Properties predicted by machine learning for real and hypothetical materials (not simulated directly)

Ti5Ge3 on CdZnTe2(001) / ML-DFT-r2SCAN / interface energy: 0.6 J/m²
Co72B14Si10Ga4 glass / ML-DFT-r2SCAN (remark: a learned potential made the glass) / formation energy: 0.0 eV/atom
trigonal Cs2PtC2(10-10)/trigonal SrSb2O6(11-20) heterojunction, fit 2 / ML-r²SCAN+rVV10 with HSE06 band edges / valence offset (film less substrate): 4.3 eV
TaPd6Ga (space group P4/mmm) / ML-DFT-r2SCAN / plasma frequency: 2.4 eV
interface of Si with ZnS0.25Se0.625Te0.125, pseudomorphic on Si(110) / ML-HSE06 with spin–orbit coupling (remark: this method failed a lab check) / electron barrier from the first layer into the second: 0.3 eV
pyrochlore Bi2Ir2O7(110) contact to tetragonal PbTiO3(210) / ML-r²SCAN+rVV10 with HSE06 band edges (remark: this method failed a lab check) / electron barrier: 1.4 eV
FeSbO3 (space group #223) / ML-r²SCAN+U / hole mass: 2.5 m_e
Ru2FeRa3O9 (space group #194) / ML-r²SCAN+U (remark: without LO-TO splitting) / highest zone-center phonon frequency: 719 cm⁻¹
Ni4ErB (space group #191) / ML-DFT-r2SCAN / formation energy: -0.5 eV per atom
Ge2B2O7 (space group #2), Vac_B / ML-DFT-HSE06 (remark: further charges may be stable) / transition level above valence band (0/-1): 2.1 eV
Al3Ti3Ba4KO15 (space group #82), at 300 K / ML-DFT-r2SCAN / isotopically pure lattice thermal conductivity: 1.8 W/(m K)
1L-MoS2 in contact with Cu(100) / ML-r²SCAN+rVV10 with HSE06 band edges (remark: this method failed a lab check) / electron barrier: 0.6 eV
Hf2O2SeS (space group #4) / ML-DFT-r2SCAN / mean electron effective mass: 1.2 electron masses
Ga3Fe4V(116) surface (space group #139) / ML-DFT-r2SCAN / work function: 4.5 eV
Pb3Ta/amorphous Al2O3 / ML-DFT-r2SCAN (remark: a learned potential made the glass) / unrelaxed work of separation: 0.3 J/m²
amorphous WO3-La2O3 (molar ratio 73.4:26.6) / ML-r²SCAN+rVV10 (remark: a learned potential made the glass) / density: 6.2 g/cm³
EuCs3F7 (space group #8) / ML-DFT-HSE06 / electronic permittivity: 2.5
lanthanum orthotellurate (La2TeO6) (space group #13) / ML-DFT-r2SCAN / predicted band gap: 3.8 eV
YMo4N5 (space group P-31m) / ML-r²SCAN+rVV10 / predicted band gap: 0.0 eV
Rb4As2S5 (space group #14) / ML-r²SCANh / electronic permittivity: 3.6
Li12GaCu3H18 (space group C2/m) / ML-DFT-HSE06 / electronic permittivity: 3.9
Ta2P3Se8(100) surface (space group #55) / ML-BEEF-vdW, on RPBE's structures / adsorption energy of O by BEEF-vdW: 0.7 eV
gallium(III) telluride (Ga2Te3) (space group #8), (001) slab / ML-DFT-r2SCAN / surface energy: 0.3 J/m²
CdLiAgSiTe4(110) surface (space group #82) / ML-DFT-r2SCAN / surface energy: 0.4 J/m²
Ru40MoSi39 (space group #87) / ML-DFT-r2SCAN / predicted band gap: 0.0 eV
Mo3Te5 (space group #194) / ML-revTPSS / predicted band gap: 0.1 eV
TiHf15O32 (space group #229) / ML-DFT-r2SCAN / hole mass: 1.8 m_e
amorphous Ge54Hf24Bi12Ti10 oxide / ML-DFT-r2SCAN (remark: a learned potential made the glass) / static dielectric constant: 12
BaPb2Hf2S7 (space group Cmc21), (100) surface / ML-DFT-r2SCAN / surface energy: 0.4 J/m²
In3GaTe4 (space group Imma) / ML-r²SCAN+rVV10 / bulk modulus: 46 GPa
amorphous GeO2-Ta2O5-Bi2O3 (molar ratio 63.9:27.2:8.8) / ML-DFT-r2SCAN (remark: a learned potential made the glass) / static dielectric constant: 13
TcCuSrBa2O8 (space group #2) / ML-DFT-r2SCAN (remark: without LO-TO splitting) / highest zone-center phonon frequency: 777 cm⁻¹